Calculated results with some random noise added

[approximate HSE] monoclinic HfO2 [P2_1/c, no. 14], Ca_Hf-Ta_Hf (remark: the host may rearrange around Ca_Hf–Ta_Hf(+1); the host may rearrange around Ca_Hf(0)): complex binding energy ((Ca_Hf–Ta_Hf) (q = +1) from Ca_Hf (q = 0) + Ta_Hf (q = +1), energy cost of separating the pair) = 0.38 eV
[approximate HSE] 4H-SiC, Al_Si-Al_Si: complex binding energy ((Al_Si–Al_Si) (q = -1) from Al_Si (q = -1) + Al_Si (q = 0), energy cost of separating the pair) = -0.21 eV